Learned estimates of DFT results for materials that may not exist (not calculations):

With ML-r²SCAN+rVV10 with HSE06 band edges, we obtain for R-3m Y2C(0001) on R-3m Ge4As2Te7(0001) (remark: this method failed a lab check) an n-type Schottky barrier height of -0.10 eV.

Calculations on LaMg(111)/RbMnF3(111) with ML-r²SCAN+rVV10 with HSE06 band edges (remark: this method failed a lab check) yield an n-type Schottky barrier height of 1.59 eV.